Q: What does ML-r2SCAN give for Ca2CuIn (Fmmm)?
A: The reflectance at a wavelength of 550 nm is 57.9 %.

Q: What does ML-r2SCAN give for La5Mg15Zn3Bi2 (P4_2/mnm, no. 136)?
A: The reflectance at a wavelength of 550 nm is 62.2 %.

Q: What does ML-r2SCAN give for Ta5Ru6Ni (Immm, no. 71)?
A: The reflectance at a wavelength of 550 nm is 55.2 %.

Q: What does ML-r2SCAN give for Ra3Zn6Ag3Sn4Rh12 (P4/mmm, no. 123)?
A: The reflectance at a wavelength of 550 nm is 53.3 %.

Q: What does ML-r2SCAN give for Ca3Ni4Sn4 (I-43m, no. 217)?
A: The reflectance at a wavelength of 550 nm is 50.7 %.

Q: What does ML-r2SCAN give for Ca2NiRh4O3 (P-4m2, no. 115)?
A: The reflectance at a wavelength of 550 nm is 50.9 %.

Q: What does ML-r2SCAN give for RhAuSn4 (P4/mmm, no. 123)?
A: The reflectance at a wavelength of 550 nm is 62.3 %.

Task: estimate the ML-r2SCAN result for GaCo2RuB (P4/mmm).
Answer: reflectance at a wavelength of 550 nm 53.2 %

Q: What does ML-r2SCAN give for SrLa2Pd4Al3 (P-4m2)?
A: The reflectance at a wavelength of 550 nm is 54.4 %.

Q: What does ML-r2SCAN give for Mg4CoZn (I4/mcm, no. 140)?
A: The reflectance at a wavelength of 550 nm is 65.9 %.

Q: What does ML-r2SCAN give for BaMn9V6Ga2 (Cmmm, no. 65)?
A: The reflectance at a wavelength of 550 nm is 48.1 %.

Q: What does ML-r2SCAN give for MgTi4ZnInSn (P6_3/mmc, no. 194)?
A: The reflectance at a wavelength of 550 nm is 48.8 %.

Task: estimate the ML-r2SCAN result for Zr4Mg2Zn5 (P2/m).
Answer: reflectance at a wavelength of 550 nm 54.7 %

Task: estimate the ML-r2SCAN result for La5Mg2Ru3Au2 (P4/mmm, no. 123).
Answer: reflectance at a wavelength of 550 nm 55.2 %

Q: What does ML-r2SCAN give for Ba6GaGe2 (Immm, no. 71)?
A: The reflectance at a wavelength of 550 nm is 43.0 %.

Task: estimate the ML-r2SCAN result for SrLa2Y2 (R-3m).
Answer: reflectance at a wavelength of 550 nm 59.9 %

Task: estimate the ML-r2SCAN result for ThRhC2 (Amm2, no. 38).
Answer: reflectance at a wavelength of 550 nm 43.7 %

Q: What does ML-r2SCAN give for Y6Ga2CN (Fm-3m, no. 225)?
A: The reflectance at a wavelength of 550 nm is 50.6 %.

Q: What does ML-r2SCAN give for TiNi5Pt6 (Cmmm, no. 65)?
A: The reflectance at a wavelength of 550 nm is 64.6 %.

Task: estimate the ML-r2SCAN result for Mg5Cr3AgRh45 (I2_12_12_1, no. 24).
Answer: reflectance at a wavelength of 550 nm 74.3 %

Task: estimate the ML-r2SCAN result for Pd8AuZn2 (C2/m).
Answer: reflectance at a wavelength of 550 nm 62.3 %

Q: What does ML-r2SCAN give for Fe3Cr2Pd (P4/mmm, no. 123)?
A: The reflectance at a wavelength of 550 nm is 58.8 %.

Task: estimate the ML-r2SCAN result for NbCuZnGa (Pmmm, no. 47).
Answer: reflectance at a wavelength of 550 nm 41.2 %

Task: estimate the ML-r2SCAN result for Y2HfCo2SnRh2 (F-43m, no. 216).
Answer: reflectance at a wavelength of 550 nm 47.4 %